Approximate values from a learned model for known or invented materials.

[ML-DFT-r2SCAN] NpO4Sc (space group R-3m, #166): electron effective mass in the ab plane = 3.8 m₀
[ML-DFT-r2SCAN] Sr5(PO4)3Cl (space group P63/m): electron effective mass in the ab plane = 0.51 m₀
[ML-DFT-r2SCAN] Ag2Lu2MnS6 (space group P-31m, #162): electron effective mass in the ab plane = 1.19 m₀
[ML-DFT-r2SCAN] Bi2Ir4Sb2Ti3 (space group I-42m, #121): electron effective mass in the ab plane = 0.45 m₀
[ML-r2SCAN+rVV10] BiCaFS2 (space group P4/nmm, #129): electron effective mass in the ab plane = 0.113 m₀
[ML-DFT-r2SCAN] N3Sc3Se2Si (space group P321, #150): electron effective mass in the ab plane = 1.57 m₀
[ML-r2SCAN+rVV10] NaS2Tm (space group R-3m, #166): electron effective mass in the ab plane = 0.47 m₀
[ML-DFT-r2SCAN] F6NiRb2 (space group I4/mmm, #139): electron effective mass in the ab plane = 5.0 m₀